{"compound": "Pr4Mn10In7Pt14", "space_group": "P1, #1", "method": "ML-r2SCAN", "interband ε2 at 1.5 eV": 24.4}
{"compound": "Sr2Ag3Sn4V", "space_group": "P-4m2", "method": "ML-r2SCAN", "interband ε2 at 1.5 eV": 17.5}
{"compound": "ScMn3Ni8", "space_group": "P3m1, #156", "method": "ML-r2SCAN", "interband ε2 at 1.5 eV": 30.2}
{"compound": "NbP", "space_group": "P-1, #2", "method": "ML-r2SCAN", "interband ε2 at 1.5 eV": 23.8}
{"compound": "ZrPtRhCa", "space_group": "I-4m2, #119", "method": "ML-r2SCAN", "interband ε2 at 1.5 eV": 19.0}
{"compound": "SrZr2Mg6", "space_group": "P63/mmc, #194", "method": "ML-r2SCAN", "interband ε2 at 1.5 eV": 22.8}
{"compound": "Ca3Au9Sn2", "space_group": "R3m, #160", "method": "ML-r2SCAN", "interband ε2 at 1.5 eV": 26.5}
{"compound": "Ca3AuSn3Y2", "space_group": "P-62m, #189", "method": "ML-r2SCAN", "interband ε2 at 1.5 eV": 19.8}
{"compound": "Zr6RhSb2", "space_group": "R3m", "method": "ML-r2SCAN", "interband ε2 at 1.5 eV": 28.1}
{"compound": "Sc3Zn2Al2", "space_group": "Cmmm, #65", "method": "ML-r2SCAN", "interband ε2 at 1.5 eV": 24.5}
{"compound": "LaTc", "space_group": "Pm-3m, #221", "method": "ML-r2SCAN", "interband ε2 at 1.5 eV": 29.8}
{"compound": "Ca3Au4Ga4", "space_group": "Immm", "method": "ML-r2SCAN", "interband ε2 at 1.5 eV": 18.7}
{"compound": "Nb12RuSc3", "space_group": "Pmmm", "method": "ML-r2SCAN", "interband ε2 at 1.5 eV": 37.6}
{"compound": "MnTi3Se8", "space_group": "R-3m, #166", "method": "ML-r²SCAN+rVV10", "interband ε2 at 1.5 eV": 13.7}
{"compound": "La7Zn15FeCuRh7", "space_group": "Cmcm, #63", "method": "ML-r2SCAN", "interband ε2 at 1.5 eV": 27.2}
{"compound": "NiRuZnSi", "space_group": "Pmmm, #47", "method": "ML-r2SCAN", "interband ε2 at 1.5 eV": 22.2}